In place of calculations or measurements, all entries below give a machine-learned model's estimate of what the named method would yield. Some random noise has been added.

Entry for the interface between Os(0001) and β-gallia-type Ga2O3(100) containing an amount of Al equivalent to 0.19 ML (remark: this method failed a lab check: a work of adhesion's change between two substrates): estimated r2SCAN+rVV10 relaxed adhesion energy (work per area to split the interface, minimized over which surface keeps the impurity) = about 1.47 J/m².
The estimated HSE06 number for the pair binding energy (neutral charge states, negative if unbound) of one vanadium atom adsorbed on the sheet next to the Ga_Te substitutional defect in monolayer MoTe2 is 1.2 eV.
Applied to an overlayer of CuZn(110) on A-type sesquioxide-type La2O3(0001) with H at a coverage of 1/2 ML at the buried interface (remark: not checked against measurements), estimated r2SCAN gives the work of separation as 0.29 J/m².
Note that the estimated HSE06 defect binding energy (pair and separate parts all uncharged, positive means bound) for the 1NN complex of the Se-on-O substitution with a single C atom replacing O in bixbyite In2O3 is 0.94 eV.
Within the estimated r2SCAN approximation, the work of separation (relaxed, with the impurity staying on whichever surface gives the lower energy) for the Sn(100)-on-ZnO(10-10) (wurtzite structure) interface carrying Cr at 1 monolayer coverage (remark: not checked against measurements) takes the value about 1.9 J/m².
Our estimated HSE06 estimate of the defect binding energy (pair and separate parts all uncharged, positive means bound) for Sb on the Al sublattice in the first coordination shell of substitutional Si on the O site in LaAlO3 is 3.90 eV.
Estimated vacancy-dopant cluster binding energy (amount by which the neutral cluster lies below all its isolated neutral parts) for the dopant-decorated vacancy AsBeV in germanium (estimated HSE06): 2.12 eV.
With exchange and correlation described by estimated r2SCAN, the work of separation for the Co(0001)/α-cristobalite-type SiO2(101) interface with 7.3 N atoms per square nanometre (remark: not checked against measurements) is 0.24 J/m².
For the segregation energy for one Cl atom in an interstitial position at the junction of Mo3Ga (relaxed from COD 4003990) and Si(110) (remark: an idealized interface), the estimated r2SCAN value is -3.9 eV.
The estimated HSE06 number for the binding energy (neutral pair relative to its separate neutral parts, positive if bound) of the nearest-neighbour configuration of a single Nb interstitial and an interstitial Ta atom in In0.5Ga0.5As, with In and Ga in alternate (001) planes (the real alloy is mostly random) is 1.53 eV.
In the case of a monovacancy with one Se and one Al substituted in its first shell in Si (remark: all defects neutral), the overall binding energy from estimated HSE06 is about 4.29 eV.
With the estimated HSE06 functional, the binding energy (drop in energy from two distant neutral defects to one neutral pair) for the nearest-neighbour pair of a single Re atom replacing Zr and the Fe_i defect in monoclinic ZrO2 works out to 4.3 eV.
The table lists the estimated r2SCAN relaxed adhesion energy (work per area to split the interface, minimized over which surface keeps the impurity) for Ti(0001) in contact with CaF2(111) (fluorite structure) across an interface containing a sheet density of 1.1e15 Mg atoms per cm² (remark: not checked against measurements) as about 0.7 J/m².
The short answer is that the estimated r2SCAN+rVV10 work of separation for the In(101)/ZrO2(111) (baddeleyite structure) interface after the addition of 1.25 ML of H (remark: this method failed a lab check: a work of adhesion's change between two substrates) is 0.4 J/m2.
For Ge substituting for Ga and the Ni-on-Ga substitution side by side in zinc-blende GaSb, estimated HSE06 gives the defect-pair binding energy (all species neutral, positive for attraction) as about 0.7 eV.
